Q: What does ML-r2SCAN give for Ca1 Cu1 Ni1 Te3 (Cmcm)?
A: The largest atomic moment is 0.69 μB.